Estimates for ideal, clean interfaces

We ran ML-r2SCAN+rVV10 on Pm-3m TmAu(110) on P-3m1 Ge2As2Te5(0001) (remark: this method failed a lab check: work of separation) and found that its work of separation is 1.64 J/m².
We ran ML-r2SCAN+rVV10 on orthorhombic Ni$_{3}$B(001) on tetragonal TaO$_{2}$(100) and found that its work of separation is 2.28 J/m².
We ran ML-r2SCAN+rVV10 on Fm-3m Li3Sb(111) on P4/nmm BiOI(001) and found that its work of separation is 0.46 J/m².
When Ba(110) on CaMoO4(112) (scheelite structure) is calculated with ML-r2SCAN+rVV10 (remark: this method failed a lab check: a work of adhesion's change between two substrates), the work of separation is 1.29 J/m².
When monoclinic HgCdO$_{2}$(100) on tetragonal AgInS$_{2}$(110) is calculated with ML-r2SCAN+rVV10, the work of separation is 0.75 J/m².
When Fddd TiGe2(111) on P63/mmc MoSe2(0001) is calculated with ML-r2SCAN+rVV10 (remark: this method failed a lab check: work of separation), the work of separation is 0.37 J/m².
When B2 TbZn(111) on tetragonal Hf$_{2}$Si(101) is calculated with ML-r2SCAN+rVV10, the work of separation is 2.85 J/m².
When Al$_{3}$Sc(111) on top of Ta$_{2}$O$_{5}$(100) (B-type pentoxide type) is calculated with ML-r2SCAN+rVV10 (remark: this method failed a lab check: a work of adhesion's change between two substrates), the work of separation is 1.32 J/m².
We ran ML-r2SCAN+rVV10 on hexagonal Co(0001) on hexagonal Ta$_{5}$N$_{6}$(0001) and found that its work of separation is 2.97 J/m².
When tetragonal NdOBr(001) on orthorhombic perovskite NdScO$_{3}$(101) is calculated with ML-r2SCAN+rVV10, the work of separation is 0.58 J/m².
We ran ML-r2SCAN+rVV10 on cubic KHgF$_{3}$(110) on cubic SiC$_{2}$N$_{4}$(100) and found that its work of separation is 0.74 J/m².
We ran ML-r2SCAN+rVV10 on hexagonal LaZn$_{5}$(0001) on cubic Cu$_{3}$Au(111) and found that its work of separation is 3.03 J/m².
When monoclinic Ir$_{4}$Si$_{5}$(001) on orthorhombic Cu$_{3}$AsS$_{4}$(010) is calculated with ML-r2SCAN+rVV10 (remark: this method failed a lab check: work of separation), the work of separation is 2.1 J/m².
When trigonal Ti$_{6}$O(0001) on face-centered cubic Rh(100) is calculated with ML-r2SCAN+rVV10, the work of separation is 6.56 J/m².
When rock-salt NbN(100) on hexagonal Mg(0001) is calculated with ML-r2SCAN+rVV10, the work of separation is 1.36 J/m².
We ran ML-r2SCAN+rVV10 on orthorhombic PtGe(001) on cubic Ba$_{3}$SnO(100) and found that its work of separation is 1.76 J/m².
When α-Ga(111) on α-GaF$_{3}$(10$\bar{1}$4) is calculated with ML-r2SCAN+rVV10 (remark: this method failed a lab check: work of separation), the work of separation is 0.69 J/m².
We ran ML-r2SCAN+rVV10 on Pt$_{3}$Sn(111) on top of Ta$_{2}$O$_{5}$(100) (B-type pentoxide type) (remark: this method failed a lab check: a work of adhesion's change between two substrates) and found that its work of separation is 0.92 J/m².
We ran ML-r2SCAN+rVV10 on I-4 Ni3P(100) on Fm-3m NaBr(110) (remark: this method failed a lab check: work of separation) and found that its work of separation is 0.64 J/m².
When orthorhombic Ir$_{3}$Si$_{4}$(100) on tetragonal Ta$_{2}$B(101) is calculated with ML-r2SCAN+rVV10, the work of separation is 4.92 J/m².
We ran ML-r2SCAN+rVV10 on La(001) on top of MoC(10$\bar{1}$1) (tungsten carbide type) (remark: this method has passed no lab check, and failed one on pairs that react) and found that its work of separation is 3.08 J/m².
We ran ML-r2SCAN+rVV10 on Pm-3m Ba3SnO(110) on P63/mmc Ti2InN(0001) and found that its work of separation is 1.13 J/m².
We ran ML-r2SCAN+rVV10 on monoclinic TaSe$_{3}$(001) on monoclinic Pt$_{3}$Si(11$\bar{1}$) and found that its work of separation is 1.32 J/m².
When 3C-Ag(100) on orthorhombic Sr$_{3}$GeO(010) is calculated with ML-r2SCAN+rVV10 (remark: this method failed a lab check: work of separation), the work of separation is 0.94 J/m².